Estimated by a model fitted to DFT

We ran ML-HSE06 hybrid DFT on an interstitial vanadium atom complexed with a barium substitutional on hafnium in monoclinic HfO$_2$ (P2$_1$/c) and found that its pair binding energy (E$_F$ at midgap, isolated defects minus complex) is 1.61 eV.
We ran ML-estimated HSE06 on F on C's site next to interstitial K in 4H-SiC and found that its association energy for F_C(+1) + K_i(+1) → F_C–K_i(+2) is 0.38 eV.
When Be on the Al site next to C in place of one Al atom in α-Al2O3 is calculated with surrogate HSE06, the binding energy (positive if they attract) (Be_Al(+1) + C_Al(+1) → Be_Al–C_Al(+2)) is 1.14 eV.